Read every value below as a machine-learned estimate of what the stated method would give, not as a calculation or measurement. Some random noise has been added.

Surrogate HSE06 | the nearest-neighbour pair of the O_Ge substitutional defect and the Si monovacancy in SiGe (F-43m) | binding energy (drop in energy from two distant neutral defects to one neutral pair) | 1.6 eV
The entry for the dopant-decorated vacancy SeV in Si with interstitial Ag attached records the surrogate HSE06 attachment energy (one extra neutral interstitial joining a neutral cluster, positive if bound) as about 4.27 eV.
For the binding energy for the nearest-neighbour pair of an interstitial Cl atom and one W atom in an interstitial position in germanium (remark: all defects neutral), the surrogate HSE06 value is 0.17 eV.
Evaluating the trap binding energy (last interstitial only, all species neutral, positive if trapped) for Cl at an interstitial site attached to a vacancy whose nearest neighbours include two Te in Si (Fd-3m) with surrogate HSE06 gives 3.8 eV.
Applied to Al substituting for Ge and the Cd-on-Si substitution side by side in SiGe, surrogate HSE06 gives the neutral binding energy (referenced to the two isolated neutral defects, positive if pairing is favoured) as 0.2 eV.
Result for a vacancy with three Bi and one Zn on neighbouring lattice sites in germanium, surrogate HSE06 level, overall cluster binding energy (all species neutral, positive when more stable than the fully separated parts): about 6.0 eV.
The surrogate HSE06 functional places the sequential binding energy (energy with which the preformed neutral cluster holds one further neutral interstitial) for a single Pt interstitial bound to the vacancy-centred CV cluster in Ge (Fd-3m) at 4.4 eV.
What does surrogate HSE06 give for the defect-pair binding energy of the nearest-neighbour configuration of Ta on the Si sublattice and a single Sc interstitial in SiGe, ordered as zinc blende (the real alloy is random) (remark: all defects neutral)? 1.6 eV.
What does surrogate HSE06 give for the pair binding energy (neutral charge states, negative if unbound) of the 1NN complex of a single H interstitial with a single Zn atom replacing Ge in SiGe, ordered as zinc blende (the real alloy is random)? 1.86 eV.
If you need the total complex binding energy (summed formation energies of the neutral constituents minus that of the neutral cluster) for a vacancy decorated with two Mg and one S on adjacent substitutional sites in Ge, surrogate HSE06 gives about 5.0 eV.
Turning to the nearest-neighbour pair of one Zn atom in an interstitial position and the vanadium interstitial in Ge (remark: all defects neutral), the surrogate HSE06 defect-defect binding energy amounts to 0.8 eV.
Within surrogate HSE06, the pair binding strength (energy by which the neutral pair lies below its separate neutral constituents) for interstitial Cu immediately neighbouring one Ni atom in place of a host Si atom in silicon comes to about 2.0 eV.
The entry for Si (Fd-3m) containing a single Ta interstitial and the In-on-Si substitution as nearest neighbours records the surrogate HSE06 neutral complex binding energy as about 2.3 eV.
In the case of a monovacancy with one Mg and one Se substituted in its first shell in Si, the total binding energy (energy released on assembling the neutral cluster from isolated neutral defects) from surrogate HSE06 is about 5.6 eV.
What does surrogate HSE06 give for the pairing energy (isolated neutral defects minus neutral pair, positive if bound) of the C_i defect adjacent to a single Co atom replacing Si in Si? 2.1 eV.
For Ge (Fd-3m) containing one O atom in an interstitial position attached to the vacancy-dopant cluster In3V, the trapping energy (energy released when the neutral cluster binds one more neutral interstitial) expected from surrogate HSE06 is 2.46 eV.
When the defect in germanium made by adding one W atom in an interstitial position to the Sb4V complex (remark: all defects neutral) is treated with surrogate HSE06, the interstitial-to-cluster binding energy is 1.5 eV.
The pair binding energy for the nearest-neighbour pair of Ni on the Ge sublattice and substitutional Cu on the Ge site in Ge (Fd-3m) (remark: all defects neutral), according to surrogate HSE06, is 0.13 eV.
